Estimates, from a fitted model

For each compound: ML-estimated energy gap [eV]; ML-estimated Debye temperature θ_D [K]
NaTbCuTe3: 0.8, 168
Mg2HgZn2Te5 [I-4m2]: 1.8, 184
YCuBr2: 1.3, 190
SrPbO2: 2.6, 264
Ga3Te2.7Se0.3: 1.6, 185
Rb3BI6: 3.3, 95.1
Ce2Sm2MnNiO9: 1.7, 397
Hg3FeS4Cl [P63mc, no. 186]: 1.7, 173